## BaSr14Mg in Amm2
ML-r2SCAN, quasi-harmonic to first order results
direction-averaged linear expansion coefficient αL(300 K) computed with the r2SCAN functional: 20.1 ppm/K